Formula; Symmetry; Functional; Debye temperature [K]
Ce6PS5; No. 12; ML-r²SCAN+rVV10; 321
BaPd2Al2; No. 129; ML-DFT (r2SCAN); 202
Ca2Cu4GaGe3; No. 115; ML-DFT (r2SCAN); 335
Nb6CoPt; No. 200; ML-DFT (r2SCAN); 393